| compound | symmetry | theory | vibrational free energy (1000 K) [meV/atom] |
|---|---|---|---|
| La₇Sc(BO₃)₆ | R-3, no. 148 | ML-r²SCAN | -194 |
| AlCo₃NiS₃ | Pmm2, no. 25 | ML-r²SCAN | -300 |
| rhombohedral Ni₃C | - | ML-r²SCAN | -271 |
| C₁₀H₈MnO₆ | C2/c, no. 15 | ML-r²SCAN+rVV10 | 18 |
| ZnZr₃N₄ | I4/mmm, no. 139 | ML-r²SCAN | -229 |
| SiF₄ | P2₁/c, no. 14 | ML-r²SCAN+U+rVV10 | -233 |
| LiCrNpS₄ | Imma, no. 74 | ML-r²SCAN | -320 |
| Ba₃YInS₆ | R-3c, no. 167 | ML-r²SCAN+rVV10 | -408 |